HfAsSe₂ in No. 62 | ML-r2SCAN+rVV10 | shear modulus G: 27.5 GPa
La2Cu2Tl in Cmmm | ML-PBEsol | shear modulus G: 20.3 GPa
Ir3Ga2 in I4/mmm | ML-r2SCAN | shear modulus G: 101 GPa
chloraluminite (AlCl₃·6H₂O) | ML-r2SCAN+rVV10 | shear modulus G: 9.2 GPa
SiNi₆Ge₂Te₁₅ in No. 99 | ML-r2SCAN+D4 | shear modulus G: 20.6 GPa
MgCoRh2C in P4/mmm | ML-r2SCAN | shear modulus G: 98 GPa
Ni₆GaLu₃Er₃B₆C₄ in No. 25 | ML-r2SCAN | shear modulus G: 94 GPa
WTi2O6 in P-31m | ML-r2SCAN+U+rVV10 | shear modulus G: 125 GPa
Pb25Ca7Se8S24 in R3m | ML-r2SCAN+rVV10 | shear modulus G: 30.2 GPa
Ti₄Na₃PC₈S₂ in No. 2 | ML-r2SCAN+rVV10 | shear modulus G: 66 GPa
WOsHf₄C₂ in No. 8 | ML-r2SCAN | shear modulus G: 109 GPa
Zn₅Cu₁₂Ni₄Sb₄Rh₁₅ in No. 6 | ML-r2SCAN | shear modulus G: 65 GPa
V₂CuTe₂O₁₀ in No. 2 | ML-r2SCAN+U | shear modulus G: 41.8 GPa
LaBa₂O₄ in No. 139 | ML-r2SCAN | shear modulus G: 34.2 GPa
BiGaRh₂ in No. 26 | ML-r2SCAN | shear modulus G: 46.2 GPa
RaTlIO₆ in No. 149 | ML-r2SCAN | shear modulus G: 27.3 GPa